Estimates, from a fitted model

Columns: ML-estimated Debye temperature [K]; ML-estimated formation energy [eV/at.]; ML-estimated tensile modulus [GPa]
Fe2.8Mo0.2Ge is 392 -0.10 173
monoclinic TaFe1.23Se0.9Te2.1 (space group P21/m) is 186 -0.40 56
Hf3Se8 (hafnium selenide) is 205 -1.28 59
rhombohedral BaNd0.01La0.99O3 (barium neodymium lanthanum oxide) (space group R-3c) is 303 -3.24 103
Zn5Sn2Sb6 (zinc tin antimonide) is 236 -0.09 69
Yb-Mg-Gd compound YbMgGd is 171 -0.13 42.5
BaMnAs2 (barium manganese arsenide) is 249 -0.86 73
YCoBN is 569 -1.13 267
Eu3TiSb5 is 200 -0.99 71
ZrCoSi is 453 -0.89 256
SrGa0.3Al0.7Ge (strontium gallium aluminum germanide) is 278 -0.55 85
Y-Re compound YRe2 is 262 -0.19 172
dihafnium nitride is 349 -1.39 268
SiMn2C is 611 -0.22 261
BeCrRuAs2 (beryllium chromium ruthenium arsenide) is 375 -0.33 185
TaSe1.72S0.28 is 202 -0.95 72